Compound & Space group & Case & Theory & Median lifetime of the phonons responsible for heat conduction [ps] \\
\hline
CuPb2S3Br3F2 & P21, #4 & 300 K & ML-DFT-r2SCAN & 6 \\